Surrogate-model predictions

SiGe, ordered as zinc blende (the real alloy is random), Br on Si's site next to Ga on Ge's site
functional: estimated HSE06
remark: shallow levels aren't counted
+2/0 thermodynamic level (from VBM): 0.53 eV

zinc-blende ZnTe, F substituting for Te next to the Te vacancy
functional: ML-estimated HSE06
binding energy (positive if they attract) (Fermi level at the valence band's top): -0.16 eV

4H-SiC, complex of the B-on-C substitution and Li at an interstitial site at nearest-neighbour separation
functional: ML-predicted HSE06
remark: shallow levels aren't counted
+1/0 level, VBM-referenced: 0.2 eV

2H-WS2, B atom occupying a W site next to a Fe interstitial
functional: ML-estimated HSE06
binding energy (attraction positive) for B_W(-1) + Fe_i(+1) → B_W–Fe_i(0): 2.16 eV

bixbyite In2O3, Be on In's site next to interstitial F
functional: ML-HSE06
remark: shallow levels aren't counted
ε(-1/-2) above the valence band maximum: 1.95 eV

C (space group Fd-3m), nearest-neighbour pair of a single O atom replacing C and Ag substituting for C
functional: ML-HSE06
binding energy (attraction positive) for Ag_C(-2) + O_C(0) → Ag_C–O_C(-2): 5.27 eV

rhombohedral LaAlO3 (space group R-3c), complex of a Ga_O substitution and a Re_La substitution
functional: ML-predicted HSE06
remark: shallow levels aren't counted
transition level above valence band (+1/0): 3.11 eV

β-Ga2O3, complex of an Y atom occupying a Ga site and a Ni interstitial
functional: ML-HSE06
remark: shallow levels aren't counted
charge transition level (+2/+1) below the conduction band minimum: 1.7 eV

germanium, N_i interstitial beside Te on the Ge site
functional: ML-HSE06
binding energy for all-neutral constituents: 1.29 eV

hexagonal La2O3, +1 state of Cl(i)
functional: estimated HSE06
diffusion barrier: 1.18 eV

HfZrO4 (space group Pc), Mn_Hf-Ti_Hf complex, an ordered alloy
functional: ML-estimated HSE06
remark: shallow levels aren't counted
+4/+3 thermodynamic level below the CBM: 5.37 eV

m-ZrO2, Sc at a Zr site paired with a Mn interstitial
functional: ML-HSE06
neutral complex dissociation energy: 3.4 eV